Machine-learning estimates, not calculations

Formula & Method & Remark & Work of separation [J/m²] \\
\hline
InGaAs₂(100) (P4̄m2) [zincblende (110)] deposited on PbS(100) (Fm3̄m) & ML-predicted r2SCAN+rVV10 & - & 0.4 \\
Y₄C₅(110) (Pbam) deposited on Nb₂O₅(111) (C2/c) & ML-predicted r2SCAN+rVV10 & this method failed a lab check: work of separation & 2.26 \\
RuAl(110) on Pd2Si(10−11) (Fe2P structure) & ML-predicted r2SCAN+rVV10 & this method has passed no lab check, and failed one on pairs that react & 3.39 \\
Nd₂O₃(0001) (P3̄m1) deposited on Bi₂GeTe₄(0001) (R3̄m) & ML-predicted r2SCAN+rVV10 & - & 0.28 \\
ScS(100) (Fm3̄m) deposited on BaGeF₆(101̄0) (R3̄m) & ML-predicted r2SCAN+rVV10 & this method failed a lab check: work of separation & 0.56 \\
PaAs₂(001) (P4/nmm) deposited on LaSe(100) (Fm3̄m) & ML-predicted r2SCAN+rVV10 & - & 1.14 \\
Au(111) in contact with WSi₂(001) & ML-predicted r2SCAN+rVV10 & this method has passed no lab check, and failed one on pairs that react & 2.58 \\
NbAs(103) (I4₁md) deposited on ZrW₂(110) (Fd3̄m) & ML-predicted r2SCAN+rVV10 & - & 3.71 \\
Ni₃Si(111) (Pm3̄m) deposited on LaRh(010) (Cmcm) & ML-predicted r2SCAN+rVV10 & - & 2.68 \\
LaPb₃(110) (Pm3̄m) deposited on Cu(100) (Fm3̄m) & ML-predicted r2SCAN+rVV10 & - & 1.88 \\
Pm-3n Nb3Sn(110) on P-6m2 LiPd(10-10) & ML-predicted r2SCAN+rVV10 & - & 3.72 \\
SrO(100) (Fm3̄m) deposited on InTaO₄(110) (P2/c) & ML-predicted r2SCAN+rVV10 & - & 1 \\
ZrAl₃(001) (I4/mmm) deposited on ScRh₃(111) (Pm3̄m) & ML-predicted r2SCAN+rVV10 & - & 4.3 \\
Co₂AlSi₂(0001) (P3̄m1) deposited on RbHoO₂(101̄4) (R3̄m) & ML-predicted r2SCAN+rVV10 & this method failed a lab check: work of separation & 1.06 \\
Cu₃NbSe₄(100) (P4̄3m) deposited on CaTiO₃(010) (Pnma) & ML-predicted r2SCAN+rVV10 & - & 1.01 \\
VIr₃(111) (Pm3̄m) deposited on SrPd₂(111) (Fd3̄m) & ML-predicted r2SCAN+rVV10 & - & 2.92 \\